{"compound": "a-Si₅₀N₃₇H₇O₆ (1.671 g/cm3)", "method": "ML-r²SCAN+rVV10", "remark": "a learned potential made the glass", "tensile modulus [GPa]": 66}
{"compound": "amorphous Ge67Nb27Hf6 oxide", "method": "ML-r²SCAN+rVV10", "remark": "a learned potential made the glass", "tensile modulus [GPa]": 52.4}